compound	symmetry	case	functional	remark	result
CdZnAsCl	#33	-	ML-DFT-r2SCAN	without LO-TO splitting	highest zone-center phonon frequency 288 cm-1
ordered Na0.5Li0.5MnF3	#146	-	ML-DFT-HSE06	-	estimated band gap 5.04 eV
Pb(100)/1L Sb2Te3	-	-	ML-r2SCAN+rVV10 with HSE06 band edges	this method failed a lab check	electron barrier -0.22 eV
amorphous Se60Zr30Te10	-	-	ML-r2SCAN with HSE06's shift	a learned potential made the glass; this method failed a lab check	estimated Tauc gap 1.60 eV
YSbO4	#88	Y vacancy (V_Y), at the allowed chemical potentials that minimize its formation energy	ML-r2SCAN with HSE06 band edges	further charges may be stable	formation energy with Fermi level in mid gap 4.39 eV
amorphous (MgO)0.439(HfO2)0.301(Al2O3)0.156(TiO2)0.104	-	-	ML-DFT-r2SCAN	a learned potential made the glass	static dielectric constant 13.7
amorphous Al0.58Hf0.42O1.42N0.19	-	-	ML-r2SCAN with HSE06's shift	a learned potential made the glass; this method failed a lab check	estimated Tauc gap 4.71 eV
InAlAs (62.5% In)–In0.0625Al0.3125Ga0.625As0.125Sb0.875 heterointerface, coherently strained to (001)-oriented In0.375Al0.625As	-	-	ML-HSE06 + SOC	this method failed a lab check	hole barrier from the first layer into the second -0.87 eV
La3Y5O12	P-1	-	ML-r2SCAN+U	-	bulk modulus 136 GPa
Ca3N2	P2/m	-	ML-r2SCAN, averaged at 300 K, over all directions	-	mean hole mass 2.91 mₑ
Ge2SiS6	#72	-	ML-DFT-r2SCAN	-	electronic permittivity 5.07
ZnGa2SnP4	I-4	C on P's site	ML-DFT-HSE06	further charges may be stable	transition level above valence band (0/-1) 0.03 eV
KNbO3	Pmc21	-	ML-DFT-r2SCAN	-	electronic permittivity 4.71
largely disordered Ca3Hf on top of amorphous Al2O3, interfacial oxygen 7 nm⁻²	-	-	ML-DFT-r2SCAN	a learned potential made the glass; this method failed a lab check	effective work function 3.11 eV
AuNb on top of amorphous HfO2	-	-	ML-DFT-r2SCAN	a learned potential made the glass; this method failed a lab check	effective work function 4.17 eV
Zn3MnVN4	#157	(11-21) slab	an ML model of the study of adsorption in HSE06+D4 (starting from r2SCAN's structures)	-	adsorption energy of H by HSE06+D4 -0.98 eV